Surrogate-model predictions

crystal & space group & case & functional & E$_{bind}$ (positive = bound) for $\mathrm{Sn_{Hf}}$ (q = -2) + $\mathrm{Fe_{i}}$ (q = -1) -> ($\mathrm{Sn_{Hf}}$-$\mathrm{Fe_{i}}$) (q = -3) [eV] \\
\hline
monoclinic HfO$_{2}$ & P2$_{1}$/c, No. 14 & iron–tin complex ($\mathrm{Fe_{i}}$–$\mathrm{Sn_{Hf}}$) & ML-predicted HSE06 hybrid DFT & 0.19 \\